# Neural-network predictions for materials that may not exist (not first-principles results)

Ca3RuNb4O14Cl (space group P4bm), (100) surface
functional: ML-r2SCAN
surface formation energy: 0.91 J m⁻²

Cd0.375Mg0.625Se/AlAs0.375P0.625 on GaAs(001)
functional: ML-HSE06 + spin-orbit coupling
remark: this method failed a lab check
valence-band offset (Cd0.375Mg0.625Se minus AlAs0.375P0.625): -0.64 eV

C24H23NO5S (space group P1)
functional: ML-r2SCAN+U+rVV10 and HSE06
static dielectric constant κ: 3.66

non-crystalline Hf0.07Li0.06As0.06Te0.81
functional: ML-r2SCAN
remark: a learned potential made the glass
static dielectric constant ε_0: 32.5

Zr5Ge3B (space group Pnma)
functional: ML-r2SCAN
heat of formation: -0.89 eV per atom

Ba6Fe3SbWO16 (space group Cc)
functional: ML-r2SCAN+U and HSE06
static dielectric constant κ: 26.5

La6Ag5In (space group Cmmm)
functional: ML-PBEsol
resistivity ρ at 300 K: 81 μΩ cm

Na2TmGePt (space group P3m1)
functional: ML-HSE06
remark: 4f levels left out
estimated band gap E_g: 0.00 eV

Y3Al5O12 (110)/ScTaO4 (110) interface
functional: ML-r2SCAN+rVV10 with HSE06 band edges
valence-band offset (Y3Al5O12 minus ScTaO4): 0.13 eV

Ag2HgSnSeS3 (space group Cm), neutral selenium monovacancy, Se-rich
functional: ML-HSE06
formation energy: 1.53 eV

PtTe–ML BiOBr interface
functional: ML-r2SCAN+rVV10
rigid work of separation: 0.24 J m⁻²

V6AlSb (space group Pm-3), (100) slab
functional: ML-BEEF-vdW, on RPBE's structures
energy of adsorption E_ad of hydrogen at the BEEF-vdW level: -0.85 eV

HgCdSeS (space group R3m), vanadium on the mercury site
functional: ML-r2SCAN+rVV10 with HSE06 band edges
remark: further charges may be stable
(0/+) defect level above the top of the valence band: 0.62 eV

HfThSi2 (space group Pmm2)
functional: ML-r2SCAN
resistivity ρ at 300 K: 28.0 μΩ cm

amorphous Si84Al16 oxide
functional: ML-r2SCAN
remark: a learned potential made the glass
estimated band gap including tail states: 5.05 eV

amorphous Ga72Ta22Ni6 oxide
functional: ML-r2SCAN+rVV10
remark: a learned potential made the glass
elastic modulus (E): 101 GPa